YSbO4 (P21/c), (001) surface, from the bulk band edges
functional: ML-hybrid DFT (HSE06)
ionization potential: 7.04 eV

LiLa2YO6(0001) (R-3, #148)
functional: an ML model of the study of adsorption in HSE06 (starting from r2SCAN's structures)
HSE06 ΔE_ads(H): -1.18 eV

Y8SiSe3S4 (R-3m, #166)
functional: ML-DFT (r2SCAN)
ω_p: 3.91 eV

W3Co2Fe (P-3m1, #164)
functional: ML-DFT (r2SCAN)
shear modulus: 104 GPa

AcTaNb3GaO12 (P-1, #2)
functional: ML-DFT (r2SCAN)
m_h: 4.3 m_0

Cu(001) on a TiO2(001) (anatase type) substrate
functional: ML-r2SCAN+rVV10
remark: this method failed a lab check
interfacial cleavage energy: 1.20 J/m2

cementite-type Cr3C(010) on a cubic GaN(110) substrate
functional: ML-r2SCAN+rVV10
remark: this method failed a lab check
work of separation (WoS): 4.00 J/m2

MgNi3Si2 (C2/m, #12)
functional: ML-DFT (r2SCAN)
shear modulus: 63 GPa

LaBiO3 (R3c, #161), Be interstitial defect (Be_i)
functional: an ML model of the study of a defect (r2SCAN, against HSE06's band edges)
remark: further charges may be stable
defect formation enthalpy at mid-gap E_F under the growth conditions most favourable to the defect: 2.31 eV

Ag2TlGaTe2Se2 (Pc), (010) surface
functional: ML-DFT (r2SCAN)
ionization potential: 5.36 eV

BeThN2 (Pna21), at 300 K
functional: ML-DFT (r2SCAN)
isotopically pure lattice thermal conductivity: 4.3 W/m·K

a-Si0.8Mg0.14Y0.06OxNy (N/(N+O) = 0.18)
functional: ML-DFT (r2SCAN)
remark: a learned potential made the glass
predicted bandgap energy with band tails included: 3.80 eV

1L-MoS2 in contact with Cu3Au(111)
functional: ML-r2SCAN+rVV10 with HSE06 band edges
remark: this method failed a lab check
n-type Schottky barrier height: 0.50 eV

bilayer HfSe
functional: ML-r2SCAN+rVV10
remark: this method failed a lab check
reversible work of separation per unit interface area: 0.518 J/m2

Ca4ScSe5 (I4/mmm)
functional: ML-DFT (r2SCAN)
predicted E_g: 0.00 eV

NiCo3(112) (I4/mmm, #139)
functional: ML-DFT (r2SCAN)
energy of adsorption of CO (r²SCAN meta-GGA): -1.82 eV

NbOCl3 (P2/c, #13), S-for-Cl substitution (S_Cl)
functional: ML-hybrid DFT (HSE06)
remark: further charges may be stable
acceptor ionization energy (0/−1): 2.39 eV

HfSnS3 (Pnma), (121) surface
functional: ML-DFT (r2SCAN)
surface energy γ: 0.25 J/m2

Sb(0001) on WO3(001) (monoclinic tungsten trioxide structure)
functional: ML-r2SCAN+rVV10
remark: this method failed a lab check
interfacial cleavage energy: 0.39 J/m2

Ca3Zr2SbN2O2 (P1, #1), interstitial O (O_i) diffusion, path: the easiest
functional: ML-r2SCAN+rVV10 on a learned potential's paths
migration barrier E_m: 0.98 eV

GeP2O6H2 (P-3m1)
functional: ML-r2SCAN+rVV10
remark: without LO-TO splitting
highest optical phonon frequency at Γ: 3001 cm⁻¹

ordered Mg0.75Hg0.25Se (Pmn21, #31), Hg on the Mg site (Hg_Mg), at the allowed chemical potentials that minimize its formation energy
functional: ML-r2SCAN+rVV10 with HSE06 band edges
remark: further charges may be stable
defect formation enthalpy with the Fermi energy at midgap: 0.06 eV

amorphous Ta2O5/Sc2O3-doped ZrO2 (9.3 mol% Ta2O5 and 7 mol% Sc2O3)
functional: ML-r2SCAN+rVV10
remark: a learned potential made the glass
energy of formation: -3.58 eV per atom

Au2Hf2O5 (Pmn21, #31)
functional: ML-hybrid DFT (HSE06)
predicted E_g: 1.11 eV